Learned estimates of DFT results (not simulated directly)

We ran ML-r²SCAN+rVV10 on rhombohedral Bi2TeSe2 (R3m) (T = 300 K) and found that its lattice thermal conductivity without isotope scattering is 1.68 W m-1 K-1.
We ran ML-DFT-r2SCAN on Sc/Pt site exchange in cubic SnPt6Sc (Fm-3m) (charge: 0) and found that its antisite pair formation energy (nearby sites) is 1.87 eV.
When CsCaBrCl2 (Cmcm) is calculated with ML-r²SCAN+rVV10, the hole effective mass mh* is 3.09 m0.
When a (11-20)-oriented surface of rhombohedral Hf2Sc6NaN9 (R3m) (from the bulk band edges) is calculated with ML-DFT-r2SCAN, the valence band maximum below the vacuum level is 3.60 eV.
When orthorhombic CrSc2IO8 (Cmmm) (T = 300 K) is calculated with ML-DFT-r2SCAN, the lattice thermal conductivity without isotope scattering is 19.6 W m-1 K-1.
When amorphous Ga47Zr30B14Mg9 oxide is calculated with ML-r²SCAN+rVV10 (remark: a learned potential made the glass), the ΔEf is -2.70 eV/atom.
When a (111)-oriented surface of orthorhombic Al4Rh5Cr (Cmmm) is calculated with ML-BEEF-vdW, on RPBE's structures, the E_ads(O) from BEEF-vdW is -0.94 eV.
We ran ML-DFT-r2SCAN on amorphous Ge51S15Se34 (remark: a learned potential made the glass) and found that its static dielectric constant is 19.6.
When rhombohedral ordered Rb0.5K0.375Na0.125Cl (R-3m) is calculated with ML-DFT-HSE06, the estimated band gap Eg is 6.35 eV.
When tetragonal BiNb2 (I4/mmm) is calculated with ML-DFT-r2SCAN, the estimated band gap Eg is 0.00 eV.
When the (110) surface of LiNi2Cu (Fm-3m) is calculated with ML-DFT-r2SCAN, the surface energy is 1.57 J/m².
We ran ML-r²SCAN+rVV10 on cubic Laves phase ZrW2(110)/TiO2(100) [P4_2/mnm] (remark: this method failed a lab check) and found that its work of separation is 2.72 J/m².